BaCaSi4O10 (No. 130), interstitial H | ML-r2SCAN with HSE06 band edges (remark: further charges may be stable) | (+/0) defect level above the top of the valence band: 4.4 eV